Estimates, from a fitted model

For each compound: ML-estimated bandgap [eV]; ML-estimated atomic volume [Å³]; ML-estimated high-frequency dielectric constant
Y4Ba3Se8S, 2.4 29.2 5.8
Ni2.8Mn0.2P2O8, 4.3 10.62 3.11
K2GeAgSe4, 1.9 28.6 5.2
Cu3AsS3.8Ga0.2, 1.4 18.49 9.4
BaSe4SnSr, 2.2 31.6 5.4
In2Zn3O6, 2.9 12.56 3.88
Cu1.92Cd0.0392Zn0.9408Ge0.18Si0.85Se4, 2.0 21.4 7.4
Na2HfTeO6, 3.6 11.85 3.56
Bi2S1.5Te0.5Se, 0.35 28.1 18.8
Ta2BaAs2O11, 3.8 14.97 3.58
K3H4C4Br4O4, 4.7 17.99 2.66
ZnCu2In0.25Sn0.75Se4, 1.1 23.0 8.6
CdCeCsTe3, 1.9 39.5 5.3
AlH8Se3F6, 4.8 12.52 2.56
HgZn5Be9Ba2Te17, 2.0 26.4 7.3
Ag2LaI5, 2.9 36.4 5.00
Lu2Fe0.2Co1.8Se2O3, 1.4 15.57 6.3
Bi3Tl2Se7I, 0.8 29.6 13.1
AgCdAsSe3 (C2/c), 1.6 24.3 8.5
AlP4S8, 2.7 23.5 5.4
FeSn4P4, 0.52 20.7 20.0
PrBaO2Br, 4.6 22.2 3.85
CsSiS3, 3.4 29.4 3.62
RbTb0.8Y0.2HgSe3, 2.3 29.3 5.9
AlAs2, 1.1 21.1 11.8
BiEuK, 0.35 39.1 9.9
BiAlSr2Te5, 1.1 33.5 8.9
MgFeGeAu2S6, 1.7 22.1 6.8
CdAg2GeSe4, 1.4 25.8 7.5
Ag6Cs4HBr3, 3.0 31.3 3.91
TaK3O4, 4.7 18.56 2.72
CuYbB5O10, 3.7 9.06 3.15